Surrogate-model predictions

ML-estimated r2SCAN+rVV10 gives Pmmn Cu3Sn(001) on Fd-3m Ge(100) (remark: this method failed a lab check: work of separation) a work of separation per unit area of 1.53 J/m^2.